ML-r2SCAN with HSE06 band edges gives the InGaAs₂(110)/TiIr interface (remark: this method failed a lab check) an n-type Schottky barrier height of -0.19 eV.
ML-r2SCAN with HSE06 band edges gives the SiGe(001)/LaS interface (remark: this method failed a lab check) an n-type Schottky barrier height of 0.76 eV.
ML-r2SCAN with HSE06 band edges gives the ZnO(0001)/ZrNi₂Si₂ interface (remark: this method failed a lab check) an n-type Schottky barrier height of -0.96 eV.
ML-r2SCAN with HSE06 band edges predicts that the Ga₂AsSb(001)/Ru₂B₃ interface (remark: this method failed a lab check) has an n-type Schottky barrier height of 0.08 eV.
ML-r2SCAN with HSE06 band edges predicts that the Si(110)/HfNi₂Si₂ interface (remark: this method failed a lab check) has an n-type Schottky barrier height of 0.51 eV.
ML-r2SCAN with HSE06 band edges predicts that the F-terminated diamond(110)/Ni₂In₃ interface (remark: this method failed a lab check) has an n-type Schottky barrier height of 0.69 eV.
ML-r2SCAN with HSE06 band edges gives TiOs on 3C-SiC(110) (remark: this method failed a lab check) an n-type Schottky barrier height of 0.37 eV.
ML-r2SCAN with HSE06 band edges predicts that the AlGaN₂(0001̄)/TiTe interface (remark: this method failed a lab check) has an n-type Schottky barrier height of 1.27 eV.
ML-r2SCAN with HSE06 band edges gives the Ga₂AsP(001)/Ta₃Sn interface (remark: this method failed a lab check) an n-type Schottky barrier height of 1.04 eV.
ML-r2SCAN with HSE06 band edges predicts that ScPd2Ga on AlAs(001) (remark: this method failed a lab check) has an n-type Schottky barrier height of 0.67 eV.
ML-r2SCAN with HSE06 band edges predicts that TiSb2 on CdS(0001) (remark: this method failed a lab check) has an n-type Schottky barrier height of -0.08 eV.
ML-r2SCAN with HSE06 band edges gives the AlGaN₂(0001)/Ta₂Si interface (remark: this method failed a lab check) an n-type Schottky barrier height of 1.04 eV.
ML-r2SCAN with HSE06 band edges predicts that the diamond(110)/ZrOs₂ interface (remark: this method failed a lab check) has an n-type Schottky barrier height of 4.19 eV.
ML-r2SCAN with HSE06 band edges gives the CdTe(110)/FeSn interface (remark: this method failed a lab check) an n-type Schottky barrier height of 0.25 eV.
ML-r2SCAN with HSE06 band edges predicts that Y2Au on Si(001) (remark: this method failed a lab check) has an n-type Schottky barrier height of 0.07 eV.
ML-r2SCAN with HSE06 band edges gives the β-Ga₂O₃(100)/Nb₅Si₃ interface (remark: this method failed a lab check) an n-type Schottky barrier height of 0.36 eV.